Estimates for ideal, clean interfaces

Task: estimate the ML-r²SCAN+rVV10 result for CuFeO₂(011̄2) on a Mg₂NF(001) substrate.
Answer: interfacial work of separation 1.53 J/m^2

Task: estimate the ML-r²SCAN+rVV10 result for Bi(0001) on a CaHCl(001) substrate (remark: this method failed a lab check: work of separation).
Answer: interfacial work of separation 0.24 J/m^2

Q: What does ML-r²SCAN+rVV10 give for I4/mmm SrGa4(103) on P6/mmm SrAg5(10-10)?
A: The interfacial work of separation is 1.46 J/m^2.

Q: What does ML-r²SCAN+rVV10 give for NdSe₂(100) on a cubic GeTe(100) substrate?
A: The interfacial work of separation is 0.78 J/m^2.

Q: What does ML-r²SCAN+rVV10 give for LiZn(110) on a CaTiO₃(100) substrate (remark: this method failed a lab check: work of separation)?
A: The interfacial work of separation is 1.19 J/m^2.

Task: estimate the ML-r²SCAN+rVV10 result for Al(111) on a LaH₂(111) substrate.
Answer: interfacial work of separation 1.53 J/m^2

Task: estimate the ML-r²SCAN+rVV10 result for Pt₂Ge(101̄0) on a TiSi(210) substrate.
Answer: interfacial work of separation 3.31 J/m^2

Task: estimate the ML-r²SCAN+rVV10 result for LiPb(112̄0) on a SrCN₂(011̄2) substrate (remark: this method failed a lab check: work of separation).
Answer: interfacial work of separation 0.54 J/m^2